Values estimated by a neural network for real and hypothetical materials.

ML-r²SCAN+rVV10 with HSE06 band edges run on trigonal MgI2 (01-11)/orthorhombic BaSi2O5 (100) heterostructure finished: valence offset (film less substrate) = 0.92 eV
ML-r²SCAN+rVV10 with HSE06 band edges run on cubic BaF2 (111)/cubic BaSnO3 (100) heterostructure finished: valence offset (film less substrate) = -2.63 eV